Estimates from a network trained on simulations for materials that may not exist.

* LaOCl(001)–TiN(001) interface: ML-r2SCAN+rVV10 (remark: this method failed a lab check) work of separation 0.35 J/m²
* MgAl2O4(001)–Pt3Sn(111) interface: ML-r2SCAN+rVV10 (remark: this method failed a lab check) work of separation 0.76 J/m²
* CoAl(110) on In2O3(01−12) (corundum structure): ML-r2SCAN+rVV10 (remark: this method failed a lab check) work of separation 2.19 J/m²
* MoO2(100)–V(110) interface: ML-r2SCAN+rVV10 (remark: this method failed a lab check) work of separation 3.75 J/m²
* Ta2B(101)–Fe(110) interface: ML-r2SCAN+rVV10 (remark: this method failed a lab check) work of separation 4.61 J/m²
* Cu(001) on TiO2(110) (brookite structure): ML-r2SCAN+rVV10 (remark: this method failed a lab check) work of separation 1.02 J/m²
* ReB2(11−20)–Al3Sc(111) interface: ML-r2SCAN+rVV10 (remark: this method failed a lab check) work of separation 4.10 J/m²
* YAlO3(100)–CoAl(110) interface: ML-r2SCAN+rVV10 (remark: this method failed a lab check) work of separation 1.50 J/m²